Machine-learning estimates, not calculations

{"compound": "orthorhombic Zr3AlN(001)/hexagonal Co(0001)", "method": "ML-r²SCAN+rVV10", "work of separation [J/m²]": 3.83}
{"compound": "rhombohedral ZnSnO3(11-20)/cubic SiGe(110)", "method": "ML-r²SCAN+rVV10", "work of separation [J/m²]": 2.59}
{"compound": "monoclinic Co2Al9(001)/hexagonal VB2(10-12)", "method": "ML-r²SCAN+rVV10", "work of separation [J/m²]": 4.32}
{"compound": "face-centered cubic Pd(111)/anti-ThCr2Si2-type Gd2BiO2(101)", "method": "ML-r²SCAN+rVV10", "work of separation [J/m²]": 2.32}
{"compound": "face-centered cubic Pb(111)/orthorhombic AlGaN2(010) [wurtzite (10-10)]", "method": "ML-r²SCAN+rVV10", "remark": "this method failed a lab check: work of separation", "work of separation [J/m²]": 1.2}
{"compound": "tetragonal HfSiS(001)/cubic ZrN(100)", "method": "ML-r²SCAN+rVV10", "work of separation [J/m²]": 1.34}
{"compound": "cubic GeTe(100)/orthorhombic Ba3P4(110)", "method": "ML-r²SCAN+rVV10", "work of separation [J/m²]": 0.64}
{"compound": "Zr(0001)/wolframite-structured MgWO4(−111) stack", "method": "ML-r²SCAN+rVV10", "remark": "this method failed a lab check: a work of adhesion's change between two substrates", "work of separation [J/m²]": 2.86}
{"compound": "trigonal ZrTe2(0001)/cubic ScAl3(100)", "method": "ML-r²SCAN+rVV10", "work of separation [J/m²]": 0.85}
{"compound": "Sn(100)/bismite-structured Bi2O3(010) stack", "method": "ML-r²SCAN+rVV10", "remark": "this method failed a lab check: a work of adhesion's change between two substrates", "work of separation [J/m²]": 0.57}
{"compound": "P63/mmc Ru(10-10) on P63/mmc Lu(10-11)", "method": "ML-r²SCAN+rVV10", "work of separation [J/m²]": 4.59}
{"compound": "hexagonal TiB2(10-12)/cubic CsH(100)", "method": "ML-r²SCAN+rVV10", "remark": "this method failed a lab check: work of separation", "work of separation [J/m²]": 1.34}
{"compound": "cubic Cu3TaSe4(100)/orthorhombic LaBO3(100)", "method": "ML-r²SCAN+rVV10", "work of separation [J/m²]": 0.71}
{"compound": "Pm-3n V3Ge(100) on Pm-3m MgAu(100)", "method": "ML-r²SCAN+rVV10", "work of separation [J/m²]": 3.12}
{"compound": "R-3m KBiS2(11-20) on Fd-3m Ge(111)", "method": "ML-r²SCAN+rVV10", "work of separation [J/m²]": 0.94}
{"compound": "P4/mmm FePd(101) on Pm-3m SrHg(110)", "method": "ML-r²SCAN+rVV10", "work of separation [J/m²]": 2.23}
{"compound": "tetragonal HfSiS(001)/tetragonal SnO(001)", "method": "ML-r²SCAN+rVV10", "remark": "this method failed a lab check: work of separation", "work of separation [J/m²]": 0.29}
{"compound": "F-43m GaSb(110) on Pm-3m RbCaF3(110)", "method": "ML-r²SCAN+rVV10", "work of separation [J/m²]": 0.74}
{"compound": "orthorhombic PtO2(010)/mullite-type Bi2Al4O9(100)", "method": "ML-r²SCAN+rVV10", "work of separation [J/m²]": 0.6}
{"compound": "cubic ZrO2(110)/cubic CsH(110)", "method": "ML-r²SCAN+rVV10", "work of separation [J/m²]": 1.26}
{"compound": "face-centered cubic Pt(110)/tetragonal CdGeAs2(100)", "method": "ML-r²SCAN+rVV10", "remark": "this method failed a lab check: work of separation", "work of separation [J/m²]": 2.9}
{"compound": "Fm-3m Pt(100) on Pnma K2SO4(100)", "method": "ML-r²SCAN+rVV10", "remark": "this method failed a lab check: work of separation", "work of separation [J/m²]": 0.33}
{"compound": "Immm V3B4(001) on P63mc KSnAs(10-10)", "method": "ML-r²SCAN+rVV10", "remark": "this method failed a lab check: work of separation", "work of separation [J/m²]": 2.05}
{"compound": "cubic HfRu(100)/cubic GaP(110)", "method": "ML-r²SCAN+rVV10", "remark": "this method failed a lab check: work of separation", "work of separation [J/m²]": 3.35}
{"compound": "orthorhombic Ti6Ge5(011)/tetragonal InGaP2(112) [zincblende (110)]", "method": "ML-r²SCAN+rVV10", "remark": "this method failed a lab check: work of separation", "work of separation [J/m²]": 2.22}
{"compound": "orthorhombic YF3(101)/tetragonal Bi2O2Te(101)", "method": "ML-r²SCAN+rVV10", "work of separation [J/m²]": 0.51}
{"compound": "cubic Nb3Al2C(100)/cubic LuPd(110)", "method": "ML-r²SCAN+rVV10", "work of separation [J/m²]": 3.1}
{"compound": "cubic GaSb(110)/orthorhombic SrH2(011)", "method": "ML-r²SCAN+rVV10", "work of separation [J/m²]": 1.01}
{"compound": "body-centered cubic Mo(111)/cubic Nb3Sn(100)", "method": "ML-r²SCAN+rVV10", "work of separation [J/m²]": 4.77}
{"compound": "β-Co(100)/hexagonal HfB2(0001)", "method": "ML-r²SCAN+rVV10", "work of separation [J/m²]": 5.2}
{"compound": "Sc(0001)/Mg-terminated cubic perovskite-structured KMgF3(001) stack", "method": "ML-r²SCAN+rVV10", "remark": "this method failed a lab check: a work of adhesion's change between two substrates", "work of separation [J/m²]": 0.9}
{"compound": "orthorhombic AuSn4(010)/matlockite-type BaHBr(001)", "method": "ML-r²SCAN+rVV10", "remark": "this method failed a lab check: work of separation", "work of separation [J/m²]": 0.3}